Approximate values: calculated results with some random noise added.

Result for a Σ5(310) GB in Ir with interstitial Si at site 1, approximate r2SCAN (Ansatz, on a learned potential's structure, mesh ang: 32, spin orbit: True) level, per-defect segregation energy: -1.04 eV.
Based on approximate r2SCAN (Ansatz, unrelaxed), the shift in the Schottky barrier for electrons for a-Ti0.50Si0.50/Si (contact sample 27, dopant: B_Si, plane 3, site 1, NN: 4 Si) is estimated at about 0.37 eV.
As for interstitial Cl at the Al0.25Ga0.75N/GaN(0001) interface (2.85·10¹⁴ at./cm²) (remark: a nearly equal site gives another shift), the change in the band discontinuities ΔE_v and ΔE_c (Al0.25Ga0.75N minus GaN) with approximate HSE06 hybrid DFT comes out at about 1.2 eV.
Note on substitutional hafnium on the aluminum site neighboring substitutional carbon on the nitrogen site (Hf_Al–C_N) in AlN (aluminum nitride): E(0/1−) - E_VBM with approximate HSE06 hybrid DFT is about 5.52 eV.
In approximate r2SCAN meta-GGA, the lowest obtained energy ΔE_min at 4.56 Å defect spacing and charge -2, measured from the closest-pair configuration associated with substitutional lanthanum on the zirconium site neighboring substitutional gallium on the zirconium site (La_Zr–Ga_Zr) in m-zirconium oxide is 0.6 eV.
In the case of substitutional vanadium on the silicon site neighboring substitutional phosphorus on the silicon site in 4H-silicon carbide, the E(2+/1+) - E_VBM from approximate HSE06 hybrid DFT is 0.44 eV.
Within the approximate HSE06 hybrid DFT approximation, the metastable E_CBM - E(6+/5+) for substitutional tantalum on the zirconium site neighboring substitutional carbon on the oxygen site (Ta_Zr–C_O) in monoclinic zirconium oxide takes the value about 3.95 eV.
In the case of substitutional titanium on the aluminum site (Ti_Al) in AlN (aluminum nitride), the E_CBM - E(1+/0) from approximate HSE06 hybrid DFT is about 1.59 eV.
Within the approximate r2SCAN meta-GGA approximation, the E_seg (relative to bulk In0.5Ga0.5As) for phosphorus occupying the arsenic site at the boundary between the In0.5Al0.5As layer and the underlying In0.5Ga0.5As(001) (1.44·10¹⁴ at./cm²) takes the value -0.04 eV.
Note that the approximate r2SCAN meta-GGA E_seg (relative to bulk Si0.75Ge0.25) for substitutional C on Ge or Si sites at the Si0.75Ge0.25/Si(001) interface (1.69·10¹⁴ at./cm²) (remark: the alloy is an ordered stand-in) is -0.11 eV.
Approximate r2SCAN+rVV10 with HSE06 band edges predicts the valence band discontinuity ΔE_v (positive if higher in the film) for a SiGe (110) [F-43m]/Cu2GeSe3 (010) [Cc] stack to be about -0.3 eV.
The approximate dielectric-dependent hybrid + SOC result for the conduction band discontinuity ΔE_c (positive if higher in the second layer) of the junction between LaAl0.75In0.25O3 and Sr0.5Ca0.5Hf0.5Ti0.5O3 on GdScO3(001) (remark: this method failed a lab check: barrier for electrons) is about -1.6 eV.
Density functional theory with approximate r2SCAN meta-GGA puts the energy of vacancy formation for aluminum-vacancy-assisted migration of aluminum-site chromium in Al (aluminum) (remark: The lowest form has the vacancy as far from the guest as the definition allows, so they may repel, and be kept together only by the definition) at 0.7 eV.
For reference, the approximate r2SCAN meta-GGA energy for Si-site substitution in the third atomic layer of Si with respect to the main interfacial site for beryllium occupying Ge or Si lattice sites at the interface of germanium on (111)-oriented silicon (1.95·10¹⁴ at./cm²) is 1.02 eV.
[approximate r2SCAN (VASP, relaxed)] The E_seg (bulk → site) for P for Si in plane 1 (site 4, with 3 Ni and 3 Si as neighbours) at a contact of amorphous Ni0.50Si0.50 on Si, sample 2 is about -0.40 eV.
For reference, the approximate HSE06 hybrid DFT metastable E_CBM - E(1−/2−) for substitutional lanthanum on the hafnium site neighboring substitutional gallium on the hafnium site (La_Hf–Ga_Hf) in ordered Hf0.5Zr0.5O2 (Pc, alloy with ordered site occupancy) is about 4.5 eV.
The conduction band discontinuity ΔE_c (positive if higher in the top layer) for monolayer CaFI stacked on monolayer GaS, according to approximate r2SCAN+rVV10 with HSE06 band edges, is 1.70 eV.
